Predictions of a model fitted to DFT for possibly hypothetical materials

[an ML model of the study of adsorption in HSE06+D4 (starting from r²SCAN's structures)] Mg4PtSn intermetallic in Immm, #71, (0 1 1) surface plane: HSE06+D4 adsorption energy of chlorine = -2.19 eV
[ML-r²SCAN+rVV10 with HSE06 band edges] monolayer PtTe2 supported on RuAl (110) (remark: this method failed a lab check): electron barrier height = 0.96 eV
[ML-r²SCAN+rVV10 with HSE06 band edges] monolayer BiOBr supported on As (0001) (remark: this method failed a lab check): electron barrier height = -0.14 eV
[ML-DFT (r2SCAN)] CuRh2Al2 intermetallic in C2/m, #12: bulk modulus B0 = 184 GPa
[ML-DFT (r2SCAN)] strontium lanthanum silver sulfide (SrLaAgS3) in Pnma, #62, neutral S vacancy defect (Vac_S), in the sulfur-rich limit: formation energy E_f = 2.93 eV
[ML-DFT (r2SCAN)] Re in Mo at 700 K: ΔG_seg (bulk → GB) = -0.29 eV
[ML-hybrid DFT (HSE06)] amorphous Si41La34Ta25 oxide (remark: a learned potential made the glass): estimated band gap including tail states = 5.35 eV
[an ML model of a dielectric-dependent hybrid with spin–orbit coupling] Sr0.5Ca0.5SnO3/NaSbO3 (substrate: SrZr0.5Ti0.5O3(001)) (remark: this method failed a lab check): valence band offset ΔEv (positive if lower in NaSbO3) = -0.15 eV
[ML-DFT (r2SCAN)] glassy Ni20Ta12Ti68 (remark: a learned potential made the glass): dens. = 6.88 g cm⁻³
[ML-DFT (r2SCAN)] barium zinc sulfide (BaZn2S3) in Immm, #71: hole eff. mass = 0.72 mₑ
[an ML model of a dielectric-dependent hybrid with spin–orbit coupling] Ba0.5Ca0.5Hf0.25Ti0.75O3/Ba0.5Pb0.5TiO3 (substrate: Sr0.5Ca0.5ZrO3(001)) (remark: this method failed a lab check): valence band offset ΔEv (positive if lower in Ba0.5Pb0.5TiO3) = -0.78 eV
[ML-DFT (r2SCAN)] CuK3SbO5 in P-1, #2, (-1 1 1) surface plane: specific surface energy = 0.43 J/m^2